# ML estimates

We ran ML-r2SCAN on the (102) surface plane of Na3NbFe3Te4S3 (P1) and found that its ionization potential is 4.67 eV.
We ran ML-r2SCAN+rVV10 on the (11-20) surface plane of In2GaAlAs4 (R3m) and found that its ionization potential is 5.20 eV.
We ran ML-r2SCAN on the (010) surface plane of Lu6ZnAg3I12 (Cc) and found that its ionization potential is 4.28 eV.
We ran ML-r2SCAN+U on the (010) surface plane of FePb2SbO8 (Cmmm) and found that its ionization potential is 7.61 eV.
When the (010) surface plane of BaPrAuS3 (Cmcm) is calculated with ML-r2SCAN+rVV10 (remark: 4f levels left out), the ionization potential is 3.06 eV.
When the (001) surface of CuSiB6 (Cmce) is calculated with ML-r2SCAN+rVV10, the ionization potential is 4.99 eV.
We ran ML-r2SCAN+rVV10 on the (31-1) surface of Li6Tb3Y2BiSe12 (P2/m) (remark: 4f levels left out) and found that its ionization potential is 5.33 eV.
When the (100) surface of FeAsP (P21/c) is calculated with ML-r2SCAN, the ionization potential is 5.13 eV.
We ran ML-r2SCAN+rVV10 on the (0001) surface plane of LiPt2S3 (P-3m1) and found that its ionization potential is 5.11 eV.
When the (130) surface plane of SrZr4N6 (Cmcm) is calculated with ML-r2SCAN, the ionization potential is 3.57 eV.
We ran ML-r2SCAN+rVV10 on the (210) surface of HgZnTe2 (Pna21) and found that its ionization potential is 5.28 eV.
When the (100) surface plane of LaZnO2 (P2_1/c) is calculated with ML-PBEsol, the ionization potential is 3.86 eV.